Learned estimates of DFT results for real and hypothetical materials (not simulated directly):

- andalusite (Al2SiO5), fluorine substituting for oxygen, in the growth limit that most favours this defect: ML-r2SCAN with HSE06 band edges (remark: further charges may be stable) formation energy ΔE_f with the Fermi level at the center of the bandgap 0.24 eV
- tetragonal SnGaCuS4 (I-4): ML-r2SCAN effective mass of holes 1.39 m0
- Os (0001)/LiCl (001): ML-r2SCAN+rVV10 (remark: this method failed a lab check) interface separation energy 0.46 J m⁻²
- rhombohedral Sb2TeSe2 (R-3m): ML-r2SCAN+U (remark: without LO-TO splitting) top zone-centre optical mode 196 cm^-1